Machine-learning estimates, not calculations

wurtzite GaN, Ga_N-Li_Ga complex | ML-predicted HSE06 | complex binding energy with E_F at the conduction band's bottom: 0.07 eV